Surrogate-model predictions

Compound & Space group & Case & Method & Remark & Result \\
\hline
cubic BN & - & calcium atom occupying a boron site next to interstitial carbon & ML-estimated HSE06 & - & energy lowering upon pairing, Ca_B(-1) + C_i(-2) → Ca_B–C_i(-3) -0.07 eV \\
bixbyite Sc2O3 & - & Y on the Sc sublattice paired with Br at a site normally held by O at nearest-neighbour distance & ML-predicted HSE06 & shallow levels aren't counted & +3/+2 ionization level above the VBM 0.39 eV \\
zinc-blende GaAs & F-43m & Ag on Ga's site next to Si on As's site & estimated HSE06 & - & binding energy for all-neutral constituents 0.46 eV \\
rutile GeO2 & P42/mnm & extra, interstitial Cr atom beside substitutional Sb on the Ge sublattice & surrogate HSE06 & - & energy released by the reaction Sb_Ge(+1) + Cr_i(+2) → Sb_Ge–Cr_i(+3) -0.77 eV \\